tetragonal MnMg3O4(100) slab in No. 139 | ML-r²SCAN+U | ionization potential: 3.63 eV
monoclinic Be6SnP2H18Cl4(100) slab in No. 14 | ML-DFT (r2SCAN) | ionization potential: 6.89 eV
SrSi3N4 in P-62c, (10-10) surface | ML-DFT (r2SCAN) | ionization potential: 3.60 eV
trigonal MnSrO2(01-12) slab in No. 152 | ML-r²SCAN+U | ionization potential: 3.68 eV
monoclinic AlZnAgO3(11-1) slab in No. 8 | ML-r²SCAN+rVV10 | ionization potential: 5.87 eV
MgIn2GeP4 in I-42m, (101) surface | ML-r²SCAN+rVV10 | ionization potential: 5.28 eV
Na4Ge2Se5 in P-1, (100) surface | ML-r²SCAN+rVV10 | ionization potential: 4.92 eV
trigonal Cr2AcKO8(0001) slab in No. 164 | ML-DFT (r2SCAN) | ionization potential: 6.47 eV
ZnS in P63/mmc, (0001) surface | ML-r²SCAN+D4 | ionization potential: 6.01 eV
rhombohedral InCaAsS(11-20) slab in No. 160 | ML-r²SCAN+rVV10 | ionization potential: 4.56 eV
orthorhombic FeSr2O3Br(010) slab in No. 63 | ML-r²SCAN+U+rVV10 | ionization potential: 6.11 eV
tetragonal SnCs2I2Cl2(102) slab in No. 139 | ML-r²SCAN+rVV10 | ionization potential: 4.82 eV
cubic cadmium hexafluorozirconate(100) slab in No. 225 | ML-DFT (r2SCAN) | ionization potential: 9.96 eV
Sr2TiO4 in Pbca, (010) surface | ML-DFT (r2SCAN) | ionization potential: 4.24 eV
orthorhombic BiTe2O5(001) slab in No. 60 | ML-DFT (r2SCAN) | ionization potential: 5.26 eV
rhombohedral InCdAcSb2(10-17) slab in No. 166 | ML-r²SCAN+rVV10 | ionization potential: 3.87 eV
cubic RbCs2P3O9(100) slab in No. 198 | ML-DFT (r2SCAN) | ionization potential: 6.05 eV
Ag2FeRh3O6 in C2/m, (20-1) surface | ML-r²SCAN+U | ionization potential: 4.80 eV
Sr2ThS4 in Pbam, (110) surface | ML-r²SCAN+rVV10 | ionization potential: 4.24 eV
orthorhombic PtIrP4(100) slab in No. 61 | ML-DFT (r2SCAN) | ionization potential: 5.48 eV
BiMgAlS4 in P4/nnc, (100) surface | ML-r²SCAN+rVV10 | ionization potential: 6.59 eV
AgAlTe2 in I-42d, (110) surface | ML-r²SCAN+rVV10 | ionization potential: 5.58 eV
LaBr3 in P63/m, (10-10) surface | ML-r²SCAN+rVV10 | ionization potential: 7.45 eV
rhombohedral BaCa6O17P4(01-12) slab in No. 166 | ML-DFT (r2SCAN) | ionization potential: 4.57 eV
cubic magnesium hexafluorotitanate(211) slab in No. 225 | ML-DFT (r2SCAN) | ionization potential: 9.75 eV
Al3Te5 in P-1, (10-2) surface | ML-r²SCAN+rVV10 | ionization potential: 5.18 eV
hexagonal strontium hexagallate(10-10) slab in No. 186 | ML-DFT (r2SCAN) | ionization potential: 5.68 eV
monoclinic CuLi2H3(010) slab in No. 15 | ML-DFT (r2SCAN) | ionization potential: 3.64 eV
orthorhombic V6Pu2Na5O19(010) slab in No. 26 | ML-r²SCAN+U | ionization potential: 4.41 eV
trigonal Ga2CuMgO4(01-12) slab in No. 164 | ML-DFT (r2SCAN) | ionization potential: 4.40 eV
tetragonal ThSc2GeON4(100) slab in No. 140 | ML-DFT (r2SCAN) | ionization potential: 4.76 eV
orthorhombic AlSc4LuY2O12(110) slab in No. 18 | ML-DFT (r2SCAN) | ionization potential: 5.75 eV